Estimates from a network trained on simulations for possibly hypothetical materials (not first-principles results):

TlCuGa2S4 (Aea2) (at 300 K) was studied in ML-r2SCAN meta-GGA, where its lattice thermal conductivity equals 0.85 W/(m K).